Machine-learning estimates, not calculations

crystal & theory & remark & result \\
\hline
B2 NdHg(110) grown on rhombohedral CaCN2(11-20) & estimated r2SCAN+rVV10 & this method failed a lab check: work of separation & interface separation energy 0.94 J/m^2 \\
P63/mmc Zn(0001) on F-43m TbNiSb(110) & estimated r2SCAN+rVV10 & this method failed a lab check: work of separation & interface separation energy 1.54 J/m^2 \\
delafossite PtCoO2(01-12) grown on tetragonal Sn(100) & estimated r2SCAN+rVV10 & - & interface separation energy 1.64 J/m^2 \\
pyrite CuS2(110) grown on matlockite-type BaHCl(101) & estimated r2SCAN+rVV10 & this method failed a lab check: work of separation & interface separation energy 0.62 J/m^2 \\
hexagonal Nb3S4(10-10) grown on TaN(10-10) (P-6m2) & estimated r2SCAN+rVV10 & - & interface separation energy 1.61 J/m^2 \\
Pm-3m VTc(100) on P4/mbm YB4(100) & estimated r2SCAN+rVV10 & - & interface separation energy 3.17 J/m^2 \\
cubic Ir(100) grown on trigonal Er2O2Se(01-11) & estimated r2SCAN+rVV10 & this method failed a lab check: work of separation & interface separation energy 1.75 J/m^2 \\
tetragonal TiAl(110) grown on orthorhombic Ca2Ge(001) & estimated r2SCAN+rVV10 & this method failed a lab check: work of separation & interface separation energy 1.43 J/m^2 \\
hexagonal Hf2S(10-10) grown on cubic ZrRh3(110) & estimated r2SCAN+rVV10 & - & interface separation energy 3.82 J/m^2 \\
trigonal Ta2C(01-11) grown on hexagonal Pr(0001) & estimated r2SCAN+rVV10 & - & interface separation energy 2.71 J/m^2 \\
P4/nmm TaMoN(001) on F-43m BP(110) & estimated r2SCAN+rVV10 & this method failed a lab check: work of separation & interface separation energy 1.48 J/m^2 \\
α-Tl(10-10) grown on fcc Cu(100) & estimated r2SCAN+rVV10 & - & interface separation energy 1.76 J/m^2 \\
tetragonal Ba2Nb5O9(001) grown on orthorhombic VB(010) & estimated r2SCAN+rVV10 & - & interface separation energy 4.58 J/m^2 \\
tetragonal Nb3Si2(110) grown on hcp Er(0001) & estimated r2SCAN+rVV10 & - & interface separation energy 3.66 J/m^2 \\
orthorhombic HfSi(001) grown on tetragonal CuAl2(211) & estimated r2SCAN+rVV10 & - & interface separation energy 2.67 J/m^2 \\
Fd-3m PrPt2(100) on Pm-3m PrHg(100) & estimated r2SCAN+rVV10 & - & interface separation energy 3.26 J/m^2 \\
C(111) (diamond type) covered by Al3Sc(111) & estimated r2SCAN+rVV10 & this method failed its lab check & work of interfacial separation per unit area 1.24 J/m^2 \\
tetragonal MoSi2(001) grown on trigonal BeF2(10-11) & estimated r2SCAN+rVV10 & this method failed a lab check: work of separation & interface separation energy 0.99 J/m^2 \\
P63/mmc Tl(10-10) on I41/amd Sn(100) & estimated r2SCAN+rVV10 & - & interface separation energy 0.87 J/m^2 \\
Fm-3m CaO(100) on P-1 HfZrO4(001) [baddeleyite (001)] & estimated r2SCAN+rVV10 & - & interface separation energy 1.03 J/m^2 \\
tetragonal WSi2(110) grown on hexagonal K3Sb(0001) & estimated r2SCAN+rVV10 & this method failed a lab check: work of separation & interface separation energy 0.83 J/m^2 \\
trigonal Sm2O2S(0001) grown on InSe(0001) (P63/mmc) & estimated r2SCAN+rVV10 & - & interface separation energy 0.41 J/m^2 \\
cubic LaH2(111) grown on trigonal TiS2(0001) & estimated r2SCAN+rVV10 & this method failed a lab check: work of separation & interface separation energy 2.01 J/m^2 \\
cubic BaMoO3(111) grown on trigonal AlPO4(0001) & estimated r2SCAN+rVV10 & this method failed a lab check: work of separation & interface separation energy 2.27 J/m^2 \\